# Learned estimates of DFT results for possibly hypothetical materials (not first-principles results)

Crystal & Space group & System & Theory & Ionization potential (IP) [eV] \\
\hline
cubic Ag4(SO4)Te & No. 198 & (1 0 0) face & ML-r2SCAN & 6.3 \\
Ba2LaCo2TaO8 & P2/m & (001) surface & ML-r2SCAN & 2.6 \\